# ML estimates

crystal  functional  remark  n-type Schottky barrier height [eV]
single-layer MoSe2 in contact with Ir (111)  ML-r²SCAN+rVV10 with HSE06 band edges  this method failed a lab check  0.90
single-layer h-BN in contact with NiSi2 (110)  ML-r²SCAN+rVV10 with HSE06 band edges  this method failed a lab check  3.38
monolayer MoSSe (Se side down) on graphite  ML-r²SCAN+rVV10 with HSE06 band edges  this method failed a lab check  0.88
single-layer TiS3 in contact with In (001)  ML-r²SCAN+rVV10 with HSE06 band edges  this method failed a lab check  0.19
single-layer WSSe (S side down) in contact with Rh (111)  ML-r²SCAN+rVV10 with HSE06 band edges  this method failed a lab check  0.80
single-layer SnS2 in contact with W (100)  ML-r²SCAN+rVV10 with HSE06 band edges  this method failed a lab check  0.70
single-layer WSe2 in contact with TaSe2  ML-r²SCAN+rVV10 with HSE06 band edges  this method failed a lab check  1.82
monolayer SnO on IrO2(110)  ML-r²SCAN+rVV10 with HSE06 band edges  this method failed a lab check  2.24
single-layer MoS2 in contact with NiSi2 (110)  ML-r²SCAN+rVV10 with HSE06 band edges  this method failed a lab check  0.73
single-layer arsenene in contact with Zr (0001)  ML-r²SCAN+rVV10 with HSE06 band edges  this method failed a lab check  1.12
single-layer GaS in contact with Pb (110)  ML-r²SCAN+rVV10 with HSE06 band edges  this method failed a lab check  0.42
single-layer WSSe (Se side down) in contact with HfN (100)  ML-r²SCAN+rVV10 with HSE06 band edges  this method failed a lab check  0.36